Estimated by a model fitted to DFT

In(110)/Zr(10-11) by ML-r2SCAN+rVV10 => work of separation 2.72 J/m²
Fm-3m AcH2(110) on Ama2 Sr2SnS4(010) by ML-r2SCAN+rVV10 (remark: this method failed a lab check: work of separation) => work of separation 1.75 J/m²
Cmcm LaRh(001) on R32 Ni3S2(01-12) by ML-r2SCAN+rVV10 => work of separation 2.74 J/m²
CsAu(110)/CuGaS2(110) by ML-r2SCAN+rVV10 => work of separation 0.71 J/m²
Hf5Te4(110)/TiAl(101) by ML-r2SCAN+rVV10 => work of separation 1.87 J/m²
CaGeN2(100)/BaMg2P2(10-11) by ML-r2SCAN+rVV10 => work of separation 1.33 J/m²
Pm-3m Ba3SnO(100) on Cmc21 Ca3Ti2O7(100) by ML-r2SCAN+rVV10 (remark: this method failed a lab check: work of separation) => work of separation 1.29 J/m²
V3B2(100)/ScSb(100) by ML-r2SCAN+rVV10 => work of separation 2.94 J/m²
Hf3Ge2(100)/ThN(100) by ML-r2SCAN+rVV10 => work of separation 2.91 J/m²
Ge4As2Te7(0001)/CsBr(110) by ML-r2SCAN+rVV10 => work of separation 0.23 J/m²
Fm-3m YSe(100) on F-43m GaAs(100) by ML-r2SCAN+rVV10 (remark: this method failed a lab check: work of separation) => work of separation 1.12 J/m²
P63/mmc Ti2InN(10-10) on Fm-3m Pd(100) by ML-r2SCAN+rVV10 => work of separation 2.86 J/m²
YGe(010)/BeO(10-10) by ML-r2SCAN+rVV10 (remark: this method failed a lab check: work of separation) => work of separation 1.58 J/m²
W2C(101)/Hf2S(0001) by ML-r2SCAN+rVV10 => work of separation 5.36 J/m²
YGa2(10-11)/cubic LaAlO3(110) by ML-r2SCAN+rVV10 (remark: this method failed a lab check: work of separation) => work of separation 1.71 J/m²
Pt(100)/RuAl2(111) by ML-r2SCAN+rVV10 (remark: this method failed a lab check: work of separation) => work of separation 4.65 J/m²
Im-3m Li(110) on Pnma Ru2Si(010) by ML-r2SCAN+rVV10 => work of separation 2.4 J/m²
Pm-3m ScAl3(111) on P63/mmc Tc(0001) by ML-r2SCAN+rVV10 => work of separation 3.98 J/m²
monoclinic MoO2(100)/InBi(102) by ML-r2SCAN+rVV10 => work of separation 0.71 J/m²
BaPd(010)/DyH2(110) by ML-r2SCAN+rVV10 => work of separation 0.81 J/m²
Nb(111)/WB2(0001) by ML-r2SCAN+rVV10 => work of separation 4.74 J/m²
Ta6S(100)/Ru2Si(010) by ML-r2SCAN+rVV10 => work of separation 4.23 J/m²
TiGe2(010)/Mo2N(001) by ML-r2SCAN+rVV10 => work of separation 3.06 J/m²
DyH2(111)/TiO2(110) [P4_2/mnm] by ML-r2SCAN+rVV10 (remark: this method failed a lab check: work of separation) => work of separation 2.2 J/m²
HoMg(100)/Sr3SnO(110) by ML-r2SCAN+rVV10 => work of separation 1 J/m²
cubic GeTe(110)/AgGaSe2(101) by ML-r2SCAN+rVV10 => work of separation 0.43 J/m²
Pnma MoO3(100) on F-43m CuCl(110) by ML-r2SCAN+rVV10 => work of separation 0.48 J/m²
ZnWO4(110)/Bi2O2Se(112) by ML-r2SCAN+rVV10 => work of separation 1.34 J/m²
cubic SrZrO3(100)/Ba2BiSbO6(01-12) by ML-r2SCAN+rVV10 => work of separation 1.54 J/m²
WC(10-10)/Pt2Si3(0001) by ML-r2SCAN+rVV10 => work of separation 3.25 J/m²
R-3m LiPb(11-20) on Pbcn MgNb2O6(010) by ML-r2SCAN+rVV10 (remark: this method failed a lab check: work of separation) => work of separation 1.21 J/m²
CoAl(110) on W-ended W2B(001) (CuAl2 structure) by ML-r2SCAN+rVV10 (remark: this method has passed no lab check, and failed one on pairs that react) => work of separation 5.12 J/m²